# Output of a DFT surrogate for real and hypothetical materials

Calculations on Ge₄Sb₂S₇ [No. 166] with ML-r2SCAN+rVV10 yield a valence-band hole effective mass of 0.283 m0. Calculations on BaSn(SO₄)₂ [No. 77] with ML-r2SCAN, averaged at 300 K, over all directions yield an average hole effective mass of 4.4 m0. Calculations on Ra₂WO₅ [No. 62] with an ML model of a calculation of effective masses (r2SCAN on HSE06's structure, without spin-orbit coupling) yield an average hole effective mass of 5.5 m0. With ML-r2SCAN meta-GGA, we obtain for Ag₃₂O₁₅N₁₆TeS₈ [No. 1] a valence-band hole effective mass of 2.86 m0. With ML-r2SCAN+rVV10, we obtain for C14H15AlBiCl4NO2 [P-1] a valence-band hole effective mass of 7.2 m0. With ML-r2SCAN meta-GGA, we obtain for CsC₂N₃ [No. 14] a valence-band hole effective mass of 20.6 m0. Calculations on GeSi₄H₂I [No. 12] with ML-r2SCAN+rVV10 yield a valence-band hole effective mass of 0.59 m0. Calculations on Ca6Sb3As [Pnnm] with ML-r2SCAN+rVV10 yield a valence-band hole effective mass of 0.62 m0.